Estimates for ideal, clean interfaces

ML-predicted r²SCAN+rVV10 gives a rhombohedral Ni3C(01-12)/cubic PrB6(111) junction a separation work of 3.15 J/m^2.
ML-predicted r²SCAN+rVV10 predicts that a cubic GaAs(110)/cubic RaF2(111) junction has a separation work of 0.71 J/m^2.
ML-predicted r²SCAN+rVV10 gives a tetragonal CaMoO4(001)/orthorhombic ZrO2(100) junction a separation work of 2.16 J/m^2.
ML-predicted r²SCAN+rVV10 predicts that a tetragonal Sn(100)/tetragonal Nb21S8(100) junction has a separation work of 2.18 J/m^2.
ML-predicted r²SCAN+rVV10 gives Al(111) on In2O3(11−20) (corundum structure) (remark: this method failed a lab check: a work of adhesion's change between two substrates) an ideal work of separation (W_sep) of 1.91 J/m^2.
ML-predicted r²SCAN+rVV10 gives a hexagonal PdTe(10-10)/orthorhombic Ru5Si3(110) junction a separation work of 2.54 J/m^2.
ML-predicted r²SCAN+rVV10 gives a rhombohedral B13C2(01-12)/tetragonal InGaP2(100) [zincblende (110)] junction (remark: this method failed a lab check: work of separation) a separation work of 2.16 J/m^2.
ML-predicted r²SCAN+rVV10 predicts that an orthorhombic Sr2Sn(001)/orthorhombic NdScO3(100) junction has a separation work of 1.08 J/m^2.
ML-predicted r²SCAN+rVV10 predicts that a cubic Ir(111)/rhombohedral Bi2Se3(0001) junction (remark: this method failed a lab check: work of separation) has a separation work of 1.22 J/m^2.
ML-predicted r²SCAN+rVV10 predicts that F-43m InAs(110) on P2/c InNbO4(110) has a separation work of 0.68 J/m^2.
ML-predicted r²SCAN+rVV10 gives AgMg(110) on CaF2(111) (fluorite structure) (remark: this method failed a lab check: a work of adhesion's change between two substrates) an ideal work of separation (W_sep) of 0.56 J/m^2.
ML-predicted r²SCAN+rVV10 gives the TiB(210)–CuPd(110) interface (remark: this method has passed no lab check, and failed one on pairs that react) an ideal work of separation (W_sep) of 4.05 J/m^2.
ML-predicted r²SCAN+rVV10 gives a hexagonal Zr5Ge3(10-10)/orthorhombic YGe(010) junction a separation work of 2.89 J/m^2.
ML-predicted r²SCAN+rVV10 gives Y(0001) on Ta2C(01−12) (anti-CdI2 structure) (remark: this method has passed no lab check, and failed one on pairs that react) an ideal work of separation (W_sep) of 3.31 J/m^2.
ML-predicted r²SCAN+rVV10 predicts that a cubic BeSe(110)/rhombohedral Bi2Se3(0001) junction has a separation work of 0.21 J/m^2.
ML-predicted r²SCAN+rVV10 predicts that a cubic YZn(100)/hexagonal NiSb(10-11) junction has a separation work of 3.17 J/m^2.